To the reader: each result here is what a machine-learned model estimates the named functional would give, not a calculation or measurement. Some random noise has been added.

With exchange and correlation described by surrogate DFT-r2SCAN, the relaxed separation energy per unit area for Sn(100)/VC(110) (rock salt structure) with 1.0e15 magnesium atoms per square centimetre between film and substrate (remark: not checked against measurements) is 1.20 J/m^2.
The work of separation that surrogate DFT-r2SCAN assigns to the Os(0001)/Nb₂O₅(110) (B-type pentoxide structure) stack with oxygen at 0.83 monolayer coverage between the layers (remark: not checked against measurements) is about 0.3 J/m^2.
The predicted relaxed work of separation (cost per unit area of detaching the film, with the impurity on the more favourable face) for a film of Al(111) on Hf-terminated HfB₂(0001) (aluminium diboride structure) with chlorine at 10.1 atoms per nm² at the interface (remark: this method has passed no lab check, and failed one on pairs that react), using surrogate r²SCAN+rVV10, is 0.5 J/m^2.
Surrogate r²SCAN+rVV10 relaxed interfacial work of separation for Mo(110) in contact with ZrO₂(001) (tetragonal zirconia structure) across an interface containing a sheet density of 2.2e14 sulfur atoms per cm² (remark: this method failed a lab check: a work of adhesion's change between two substrates): 1.56 J/m^2.
For the Ni(001)/MgTiO₃(101̄4) (ilmenite structure) interface with 1.1e15 sulfur atoms per square centimetre (remark: this method failed a lab check: a work of adhesion's change between two substrates), the relaxed separation energy per unit area expected from surrogate r²SCAN+rVV10 is 0.25 J/m^2.
For a film of NiAl(110) on TiO2-terminated SrTiO₃(001) (cubic perovskite structure) with 6.6e14 atoms/cm² of boron at the interface (remark: this method failed a lab check: a work of adhesion's change between two substrates), the work of separation after relaxation at the surrogate r²SCAN+rVV10 level of theory is about 2.3 J/m^2.
Our surrogate DFT-r2SCAN estimate of the interfacial work of separation (both surfaces relaxed, impurity retained by the one that binds it more strongly) for Re(0001) on WO₃(010) (monoclinic tungsten trioxide structure) with 1.2e15 atoms/cm² of carbon where the two meet (remark: not checked against measurements) is 0.2 J/m^2.
At the surrogate r²SCAN+rVV10 level, the relaxed work of separation (cost per unit area of detaching the film, with the impurity on the more favourable face) for the Y(0001)/YF₃(010) (β-YF3 structure) junction incorporating a sheet density of 5.4e14 carbon atoms per cm² (remark: this method failed a lab check: a work of adhesion's change between two substrates) is 0.77 J/m^2.
Our surrogate r²SCAN+rVV10 estimate of the relaxed work of separation for a layer of Os(0001) on a substrate of TaN(101̄1) (ε-TaN structure) with nitrogen at a coverage of 0.82 ML sandwiched between them (remark: this method has passed no lab check, and failed one on pairs that react) is about 2.1 J/m^2.
